All values below are estimates from a machine-learned model of what the named method would give, not calculations or measurements. Some random noise has been added.

The table lists the ML-predicted r2SCAN relaxed work of separation (cost per unit area of detaching the film, with the impurity on the more favourable face) for La2SiO5(-101) (X1 oxyorthosilicate structure) covered first with an amount of Al equivalent to 1/2 ML and then with V(110) (remark: not checked against measurements) as 1.1 J/m2.
The ML-predicted r2SCAN+rVV10 relaxed work of separation (impurity left on the energetically preferred surface) for the Pd(001)/bixbyite-type In2O3(110) interface after the addition of S at 0.89 monolayer coverage (remark: this method failed a lab check: a work of adhesion's change between two substrates) is about 0.8 J/m2.
The ML-predicted r2SCAN result for the relaxed separation work (lower of the values for leaving the impurity on the film or on the substrate) of Rh(111) on TiO2(110) (rutile structure) with an amount of B equivalent to 0.33 ML trapped beneath the film (remark: not checked against measurements) is 1.7 J/m2.
For a system consisting of a film of Cd(0001) on rhenium diboride-type ReB2(10-10) with P at a dose of 2.8e14 cm^-2 at the interface (remark: this method has passed no lab check, and failed one on pairs that react), the ML-predicted r2SCAN+rVV10 relaxed work of separation (impurity left on the energetically preferred surface) is about 1.63 J/m2.
At the ML-predicted r2SCAN level, the relaxed work of adhesion for Mo(110) in contact with N-ended Ta2N(11-21) (ε-Fe2N structure) across an interface containing 2.9 atoms of C per square nanometre (remark: not checked against measurements) is about 3.5 J/m².
This section concerns the V(110)/K-ended cubic perovskite-type KMgF3(001) junction incorporating 2.1 atoms/nm² of N (remark: this method failed a lab check: a work of adhesion's change between two substrates), whose relaxed work of separation in ML-predicted r2SCAN+rVV10 is 0.6 J/m².
ML-predicted r2SCAN+rVV10 predicts the relaxed adhesion energy (work per area to split the interface, minimized over which surface keeps the impurity) for an overlayer of Ta(110) on spinel-type MgAl2O4(001) with 7.7 N atoms per square nanometre at the buried interface (remark: this method failed a lab check: a work of adhesion's change between two substrates) to be 1.2 J/m².
Modelling Au(111) on V-ended SrVO3(001) (cubic perovskite structure) with O at a dose of 4.6e14 cm^-2 between them (remark: not checked against measurements) with ML-predicted r2SCAN, one finds that the work of separation after relaxation is about 0.01 J/m².
For reference, the ML-predicted r2SCAN relaxed work of separation (impurity left on the energetically preferred surface) for Sn(100) bonded to B-type pentoxide-type Nb2O5(111) with 7.9 atoms of F per square nanometre in between (remark: not checked against measurements) is 0.68 J/m².
The ML-predicted r2SCAN+rVV10 number for the impurity-modified work of separation of the Sn(100)/Mo-ended Mo2B(001) (CuAl2 structure) junction incorporating 8.7 atoms/nm² of S (remark: this method has passed no lab check, and failed one on pairs that react) is 0.4 J/m2.
Evaluating the relaxed adhesion energy (work per area to split the interface, minimized over which surface keeps the impurity) for Fe(110) on Co2Si-type Ni2Si(210) with 0.64 ML of F where the two meet (remark: not checked against measurements) with ML-predicted r2SCAN gives about 0.5 J/m².
